- barium telluride Ba₃Te₂ in No. 166: ML-r²SCAN+rVV10 interband ε2 (2 eV) 1.24
- MgCu5Ge in P4/mmm: ML-r²SCAN interband ε2 (2 eV) 8.7